# A fitted model's guesses for possibly hypothetical materials

In$_{0.375}$Ga$_{0.625}$As$_{0.5625}$Sb$_{0.4375}$/In$_{0.75}$Al$_{0.0625}$Ga$_{0.1875}$As interface grown on In$_{0.3125}$Ga$_{0.6875}$Sb(110)
functional: ML-HSE06 + SOC
remark: this method failed a lab check
electron barrier from the first layer into the second: -0.23 eV